Surrogate-model predictions

zinc metatitanate (0001) [R-3] on a calcium fluoride (111) [Fm-3m] substrate by ML-r2SCAN+rVV10 -> separation work 0.57 J/m²
Pm-3m TaIr3(111) on I4/mmm Y2BiO2(001) by ML-r2SCAN+rVV10 -> separation work 3.33 J/m²
aluminum(100) [Fm-3m] on a hafnium monosilicide (001) [Pnma] substrate by ML-r2SCAN+rVV10 -> separation work 2.21 J/m²
Mo3B2(100) [P4/mbm] on a PtGeSe(010) [Pca21] substrate by ML-r2SCAN+rVV10 (remark: this method failed a lab check: work of separation) -> separation work 2.65 J/m²